Rough figures, taken from calculations and perturbed at random

approximate HSE06 run on HfO2 in Pca21, vacant O site and the La-on-Hf substitution side by side finished: energy lowering upon pairing, La_Hf(-1) + v_O(0) → La_Hf–v_O(-1) = 0.76 eV
approximate HSE06 run on 3C-SiC, complex of the C vacancy and a missing C atom finished: charge-neutral pair binding energy = 1.47 eV